{"formula": "InGa18Co8Ir11", "sg": "P3m1", "xc": "ML-r²SCAN", "ε_2 at 633 nm": 18.0}